Values estimated by a neural network for known or invented materials (not first-principles results):

[ML-r2SCAN] YSiNi3 in Pm-3m: predicted band gap = 0.0 eV
[ML-r²SCAN with HSE06 band edges] GdIn13Se21 in R3, F at the Se position (remark: further charges may be stable): E(0/+) - E_VBM = 1.1 eV